Machine-learning estimates, not calculations

m-HfO$_{2}$, nearest-neighbor Zr$_{Hf}$–K$_{Hf}$ pair
functional: surrogate hybrid DFT (HSE06)
remark: shallow levels aren't counted
charge-state transition level (+1/0) under the CBM: 4.78 eV

wurtzite AlN (space group P63mc), As on Al's site next to S on N's site
functional: ML-predicted hybrid DFT (HSE06)
remark: shallow levels aren't counted
charge-state transition level (+1/-1) under the CBM: 1.33 eV

wurtzite GaN (space group P63mc), P on N's site next to Ti on Ga's site
functional: surrogate hybrid DFT (HSE06)
binding energy for P$_{N}^{0}$ + Ti$_{Ga}^{0}$ -> (P$_{N}$–Ti$_{Ga}$)$^{0}$ (positive means attraction): 0.19 eV

4H-SiC (space group P63mc), B on Si's site next to interstitial N
functional: ML-hybrid DFT (HSE06)
remark: shallow levels aren't counted
charge-state transition level (+2/+1) referenced to the VBM: 0.27 eV

alpha-quartz SiO$_{2}$ (space group P3$_{2}$21), nearest-neighbor C$_{i}$–Ge$_{Si}$ pair
functional: estimated hybrid DFT (HSE06)
binding energy for E$_{F}$ at the VBM (positive means attraction): 0.41 eV

diamond cubic Si, nearest-neighbor Na$_{i}$–Fe$_{i}$ pair
functional: surrogate hybrid DFT (HSE06)
binding energy for neutral pair from neutral constituents (positive means attraction): 0.15 eV

diamond-cubic Ge (space group Fd-3m), C on Ge's site next to interstitial N
functional: ML-predicted hybrid DFT (HSE06)
binding energy for C$_{Ge}^{0}$ + N$_{i}^{+1}$ -> (C$_{Ge}$–N$_{i}$)$^{+1}$ (positive means attraction): 0.94 eV

h-BN (space group P6$_{3}$/mmc), nearest-neighbor Si$_{B}$–N$_{B}$ pair
functional: ML-hybrid DFT (HSE06)
binding energy for N$_{B}^{0}$ + Si$_{B}^{-1}$ -> (N$_{B}$–Si$_{B}$)$^{-1}$ (positive means attraction): 1.35 eV

α-Al$_{2}$O$_{3}$ (space group R$\bar{3}$c), nearest-neighbor I$_{O}$–Be$_{Al}$ pair
functional: ML-predicted hybrid DFT (HSE06)
remark: shallow levels aren't counted
charge-state transition level (+4/+2) under the CBM: 7.69 eV

m-ZrO$_{2}$, vanadium interstitial paired with a substitutional titanium impurity at the zirconium site
functional: ML-estimated hybrid DFT (HSE06)
remark: shallow levels aren't counted
charge-state transition level (+2/+1) referenced to the VBM: 2.99 eV